crystal  symmetry  theory  imaginary part of the interband dielectric function at 1.25 eV
orthorhombic Zr₄TeC₂  Cmcm  ML-DFT-r2SCAN  26.3
cubic Sr₃Ca₃Ga₁₄Au₈  Fm-3m  ML-DFT-r2SCAN  33.7
rhombohedral Ag₄ZnAl₂  R-3m  ML-DFT-r2SCAN  14.7
Ni3Pt3Ga2  Pmmm  ML-DFT-r2SCAN  44.0
orthorhombic MgRh₂Al₅  Immm  ML-DFT-r2SCAN  30.7
rhombohedral Mn₃Ga₄  R-3m  ML-DFT-r2SCAN  27.6
HoPdSn  P-62m  ML-DFT-r2SCAN  31.3
trigonal Cu₂CTe₃  P-3m1  ML-r²SCAN+rVV10  19.2
Y3Ga3GeTe3  C2/m  ML-DFT-r2SCAN  13.5
Nb3FeMn4  P4/mmm  ML-DFT-r2SCAN  37.9
tetragonal TiNb₁₄Sn  P4/mmm  ML-DFT-r2SCAN  37.9
orthorhombic Pt₈Au₃S₄N₅  Imm2  ML-r²SCAN+rVV10  15.9
hexagonal Zr₆MnGa₂  P-62m  ML-DFT-r2SCAN  30.7
tetragonal AlPt₄Zn  P4/mmm  ML-DFT-r2SCAN  22.8
MgAg6Zn2  P42/mnm  ML-DFT-r2SCAN  11.9
monoclinic Ba₆Rh₂Hf  C2/m  ML-DFT-r2SCAN  16.3
monoclinic Ga₂CoNi₄Rh  P2₁/c  ML-DFT-r2SCAN  40.2
cubic LuRh₂  Fd-3m  ML-DFT-r2SCAN  52.4
tetragonal CaZr₄As₃  P4/mmm  ML-DFT-r2SCAN  21.7
Co4ZnAl5  P4/mmm  ML-DFT-r2SCAN  31.8
orthorhombic CaNi₃Al₂  Cmmm  ML-DFT-r2SCAN  21.9
hexagonal LuFe₄Mg  P6/mmm  ML-DFT-r2SCAN  28.2
Sb6Se2S  C2/m  ML-r²SCAN+rVV10  29.7
monoclinic La₂₁TaGa₁₄Ni₃₅  C2/m  ML-DFT-r2SCAN  32.4
Ta2CrPt9  P4/mmm  ML-DFT-r2SCAN  35.0
orthorhombic Ba₃CoAs₂P₇Ir₆  Cmce  ML-DFT-r2SCAN  15.4
orthorhombic Ag₂TaTe₃  Immm  ML-r²SCAN+rVV10  10.6
orthorhombic ZrScAlZnPt₁₂  Pmmm  ML-DFT-r2SCAN  26.8
tetragonal ScRh₂YB  P4/mmm  ML-DFT-r2SCAN  18.0
Ga4SiBi  Cmcm  ML-DFT-r2SCAN  62
SrMg4Au8  I4/mmm  ML-DFT-r2SCAN  32.2
cubic Mn₄GeAs₃  Pm-3m  ML-DFT-r2SCAN  18.6